Output of a DFT surrogate for possibly hypothetical materials:

| Formula | Symmetry | Case | Theory | Remark | Result |
|---|---|---|---|---|---|
| non-crystalline (SiO₂)₀.₈₄(ZrO₂)₀.₁₆ | - | - | ML-DFT (r2SCAN) | a learned potential made the glass | static dielectric constant 5.0 |
| orthorhombic SiGe₂Pd₃Se₃ | Pca2₁ | - | ML-hybrid DFT (HSE06) | - | predicted band gap 0.0 eV |
| GaSb₀.₅P₀.₅/GaAs heterostructure (substrate: GaAs(001)) | - | - | ML-HSE06+SOC | this method failed a lab check | hole barrier from the first layer into the second 0.4 eV |
| rhombohedral RhScSr₃O₆ | R3̄c | rhodium self-interstitial (Rhᵢ) | ML-r²SCAN with HSE06 band edges | further charges may be stable | transition level above valence band (+1/0) 2.0 eV |
| Tl in Pt at 600 K | - | - | ML-DFT (r2SCAN) | - | free energy of segregation to grain boundaries -0.4 eV |
| monoclinic Mg₂TaO₇P | Cm | - | ML-DFT (r2SCAN) | without LO-TO splitting | highest zone-center phonon 1093 cm⁻¹ |
| Tl10PtSe7S | P-1 | - | ML-HSEsol | - | static dielectric constant 37 |
| non-crystalline (SnO₂)₀.₅₄₃(In₂O₃)₀.₂₃₅(SiO₂)₀.₁₇₃(HfO₂)₀.₀₄₉ | - | - | ML-r²SCAN+rVV10 | a learned potential made the glass | Young's modulus 111 GPa |
| ML MoSi₂N₄/HfTe₂ | - | - | ML-r²SCAN+rVV10 | - | unrelaxed work of separation 0.3 J/m² |
| orthorhombic TcTlK₃Cl₁₀ | Amm2 | - | ML-r²SCAN+rVV10 | - | bulk modulus 17 GPa |
| orthorhombic Ni₃Ba₄O₁₀ | Cmce | - | ML-hybrid DFT (HSE06) | - | electronic permittivity 5.3 |
| non-crystalline W₀.₇₁Si₀.₂₉O₁.₉₀₄N₀.₅₃₇ | - | - | ML-DFT (r2SCAN) | a learned potential made the glass | static dielectric constant 11 |
| triclinic CrAcGe | P1̄ | - | ML-DFT (r2SCAN) | - | plasma frequency 1.3 eV |
| Mo (110) on top of BeSe (100) | - | - | ML-r²SCAN+rVV10 with HSE06 band edges | this method failed a lab check | electron barrier 1.8 eV |
| (051)-oriented orthorhombic Co₂Y₇S₂ surface | Imm2 | - | ML-DFT (r2SCAN) | - | surface energy 1.0 J/m² |
| (112)-oriented tetragonal GaMnFrF₆ surface | P4/mcc | from the bulk band edges | ML-r²SCAN+U | - | ionization energy 6.3 eV |